Estimates, from a fitted model

For each compound: ML-estimated bandgap [eV]; ML-estimated volume per atom [Å³/atom]
Cs2PbBr3.8Cl2.2, 2.4, 35
Sc0.9Fe0.1Ta2NO5, 2.0, 11.4
Na2Al2Zr0.15Hf0.85S6, 3.0, 23
ordered SiTe0.5Se1.5, 1.9, 30
AgInRb2Cl6, 3.4, 28
KP0.4CdAs0.6, 0.69, 27
CsSn0.16Ge0.84Br3, 2.4, 36
Ba0.9VFe0.1O2.9, 0.8, 12.6